ML-r2SCAN+rVV10 gives K(110) on BaO-ended BaTiO3(001) (cubic perovskite structure) (remark: this method failed a lab check) a work of interfacial separation per unit area of 0.28 J m-2.
ML-r2SCAN+rVV10 predicts that AgMg(110) bonded to Li3PO4(010) (remark: this method failed a lab check) has a work of interfacial separation per unit area of 0.49 J m-2.
ML-r2SCAN+rVV10 gives Mo(110) bonded to BeAl2O4(101) (remark: this method failed a lab check) a work of interfacial separation per unit area of 1.82 J m-2.
ML-r2SCAN+rVV10 gives Cd(0001) bonded to LiGaO2(010) (remark: this method failed a lab check) a work of interfacial separation per unit area of 0.75 J m-2.
ML-r2SCAN+rVV10 predicts that Nb(110) on MoB(112) (α-MoB structure) (remark: this method failed a lab check) has a work of interfacial separation per unit area of 4.79 J m-2.
ML-r2SCAN+rVV10 gives W(110) bonded to Si-terminated W5Si3(110) (remark: this method failed a lab check) a work of interfacial separation per unit area of 4.49 J m-2.
ML-r2SCAN+rVV10 predicts that Tl(0001) bonded to CaF2(110) (remark: this method failed a lab check) has a work of interfacial separation per unit area of 0.36 J m-2.
ML-r2SCAN+rVV10 predicts that CoAl(110) bonded to HfSi(111) (remark: this method failed a lab check) has a work of interfacial separation per unit area of 3.30 J m-2.
ML-r2SCAN+rVV10 gives Sn(100) bonded to quartz-structured GeO2(0001) (remark: this method failed a lab check) a work of interfacial separation per unit area of 0.31 J m-2.
ML-r2SCAN+rVV10 predicts that Nb(110) bonded to ε-TaN-structured TaN(11−20) (remark: this method failed a lab check) has a work of interfacial separation per unit area of 3.74 J m-2.
ML-r2SCAN+rVV10 predicts that TiAl(101) bonded to B-terminated YB2(0001) (remark: this method failed a lab check) has a work of interfacial separation per unit area of 5.65 J m-2.
ML-r2SCAN+rVV10 predicts that Nb(110) bonded to Ni2Si(101) (remark: this method failed a lab check) has a work of interfacial separation per unit area of 4.50 J m-2.